Estimates for ideal, clean interfaces

At the surrogate r2SCAN+rVV10 level, a FeP$_{2}$ (010)/Cu$_{2}$CdSnTe$_{4}$ (101) stack shows a separation work of 1.1 J m⁻².
At the surrogate r2SCAN+rVV10 level, a Pd (110)/LiZnP (110) stack (remark: this method failed a lab check: work of separation) shows a separation work of 2.8 J m⁻².
At the surrogate r2SCAN+rVV10 level, a Nb$_{5}$N$_{6}$ (0001)/TiIr$_{3}$ (111) stack shows a separation work of 3 J m⁻².
At the surrogate r2SCAN+rVV10 level, a LiTa$_{3}$O$_{8}$ (110)/Cu$_{2}$O (110) stack shows a separation work of 0.8 J m⁻².
At the surrogate r2SCAN+rVV10 level, a Ni$_{3}$C (11-23)/YMg (110) stack shows a separation work of 3.6 J m⁻².
According to surrogate r2SCAN+rVV10, Pbcn W2C(101) on Cmcm TaB(001) has a separation work of 5.3 J m⁻².
According to surrogate r2SCAN+rVV10, the SrMoO$_{3}$ (110)–Li (110) interface (remark: this method has passed no lab check, and failed one on pairs that react) has an ideal work of separation (W$_{sep}$) of 1.6 J m⁻².
According to surrogate r2SCAN+rVV10, Pd(001) on Al-ended Ti3AlC2(0001) (312 MAX structure) (remark: this method has passed no lab check, and failed one on pairs that react) has an ideal work of separation (W$_{sep}$) of 5.1 J m⁻².